Estimates, from a fitted model

For each compound: ML-estimated coefficient of thermal expansion [ppm/K]; ML-estimated Young's modulus [GPa]; ML-estimated bulk modulus B [GPa]
TiCo2In is 11 194 160
NI3 is 40 13.7 8
Mn3(SO3)3H2O is 15 59 45
Mn0.95Zn0.05O is 12 144 150
GeZn2SnAs4 is 7.3 91 67
NaGdMo2O8 is 13 78 80
Cu0.95Ag0.05 is 16 127 140
IrTl is 11 112 130
ScGaO3 is 8.0 237 200
AlN2 is 5.2 532 270
CeGe4Cu2O12 is 4.3 123 110
Na2ZnO2 is 19 79 62
Na0.7Pr0.3 is 38 12.3 12
Ho2Cs2Co2O7 is 12 87 74
Ca0.98Sr0.02CsF2.8O0.1 is 25 67 49
Ce0.32Gd0.68 (R-3m) is 11 45.5 31
Ca2VHO5 is 9 89 67
Ba2In2Sn2O9 is 9 155 130
Pb0.88Cd0.12Te is 21 58 41
Zr6Nb4Al2Te3C5 is 9 215 140
Gd2NiO4 (I4/mmm) is 12 180 150
Ba2DyTaO6 (Fm-3m) is 7.0 213 150
ErBe13 is 9 270 120
N4Ge24 is 9 107 70
Ca0.98Ce0.02 is 22 19.7 18
TlGaO2 is 10 72 67
Fe0.94Ti0.06 is 11 206 160
LiAl13 is 20 87 68
Ho2Se3 is 10 73 60
K2Mn3Zn2Te9 is 21 25.7 22
K2Zn(CO3)2 is 23 63 50
Sr2NiO3 is 13 159 110